A fitted model's guesses for materials that may not exist (not simulated directly):

With ML-r²SCAN, we obtain for La27Ag13 [P1] a bulk modulus K of 36 GPa.
With ML-r²SCAN, we obtain for MnInF4 [P1] a bulk modulus K of 55 GPa.
Calculations on ScGaHfO5 [Cc] with ML-r²SCAN yield a bulk modulus K of 174 GPa.
Calculations on Mg9Be6Mo3W2N20 [P4/nmm] with ML-r²SCAN yield a bulk modulus K of 177 GPa.
With ML-r2SCAN+U, we obtain for Sr2CrF6 [P42/mnm] a bulk modulus K of 62 GPa.
With ML-r²SCAN, we obtain for Sr8Ga12Ni3Ag [Fmmm] a bulk modulus K of 48 GPa.
With ML-r²SCAN, we obtain for ThNi5Si3 [Pnma] a bulk modulus K of 182 GPa.
With ML-r²SCAN, we obtain for Y3CuSb3Pt7 [R3m] a bulk modulus K of 135 GPa.
With ML-r²SCAN, we obtain for Li2CaO2 [P-3m1] a bulk modulus K of 97 GPa.
Calculations on Rh2SbTe [P312] with ML-r2SCAN+rVV10 yield a bulk modulus K of 145 GPa.
Calculations on ZnH(OH) [P21] with ML-r2SCAN+rVV10 yield a bulk modulus K of 30 GPa.
With ML-r2SCAN+rVV10, we obtain for Ba2MoO5 [C222] a bulk modulus K of 67 GPa.
With ML-r2SCAN+U+rVV10, we obtain for Cs2Cd3O4 [R-3m] a bulk modulus K of 59 GPa.
With ML-r²SCAN, we obtain for Ta4MnC4 [P3m1] a bulk modulus K of 261 GPa.
With ML-r²SCAN, we obtain for Ca3MgPd3 [Cmcm] a bulk modulus K of 56 GPa.
Calculations on GaMoO3 [R-3] with ML-r2SCAN+U yield a bulk modulus K of 220 GPa.
With ML-r2SCAN+U, we obtain for TlSe3O6 [P2_1/m] a bulk modulus K of 25 GPa.
Calculations on CaLa3Te4 [Cmmm] with ML-PBEsol yield a bulk modulus K of 55 GPa.
With ML-r²SCAN, we obtain for Zr4Ni2S [C2/m] a bulk modulus K of 131 GPa.
With ML-r2SCAN+rVV10, we obtain for HfZr2C3 [P-3m1] a bulk modulus K of 237 GPa.
Calculations on RbSi3BP4 [P2_1/m] with ML-r²SCAN yield a bulk modulus K of 33 GPa.
With ML-r²SCAN, we obtain for Sb5Ga3 [Cmmm] a bulk modulus K of 48 GPa.
With ML-r²SCAN, we obtain for Zr2Mn3Si [R-3m] a bulk modulus K of 98 GPa.
Calculations on Ir5RhIn6 [Cmmm] with ML-r²SCAN yield a bulk modulus K of 198 GPa.